Estimated by a model fitted to DFT

Crystal & Space group & Case & Functional & Result \\
\hline
wurtzite BeO & P63mc & extra H atom between lattice sites paired with an extra Cl atom between lattice sites at nearest-neighbour distance & ML-predicted HSE06 & pair binding energy for a Fermi level at the valence band's top -0.66 eV \\
monoclinic Ga2O3 & - & C substituting for Ga next to In at a Ga site & ML-estimated HSE06 & binding energy evaluated at mid-gap 0.21 eV \\
baddeleyite (ZrO2) & - & Nb-on-Zr substitution in the first coordination shell of the K_i defect & ML-estimated HSE06 & binding energy (positive if they attract) (Nb_Zr(0) + K_i(+1) → Nb_Zr–K_i(+1)) 0.18 eV \\
α-GaN & - & Cu on Ga's site next to Y on Ga's site & ML-predicted HSE06 & binding energy evaluated at mid-gap 0.16 eV \\